Approximate values from a learned model for materials that may not exist

We ran ML-HSE on S on As's site in AgSc2AsS2 in I-4m2 (remark: further charges may be stable) and found that its (+/0) thermodynamic transition level above the valence band edge is 0.9 eV.
We ran ML-r2SCAN with HSE06 band edges on Sm on Hg's site in Cu2HgGeS4 in Pmn21 (remark: further charges may be stable; 4f levels left out) and found that its (+/0) thermodynamic transition level above the valence band edge is 1.2 eV.
When substitutional Al on the Zn site in ordered Mg₀.₅Zn₀.₅Se in Cm, No. 8 is calculated with ML-HSE (remark: further charges may be stable), the (+/0) thermodynamic transition level above the valence band edge is 3.0 eV.
When Bi vacancy in Na2MgZnBi2 in Ibam is calculated with ML-DD-RSH-CAM (remark: further charges may be stable), the (+/0) thermodynamic transition level above the valence band edge is 0.5 eV.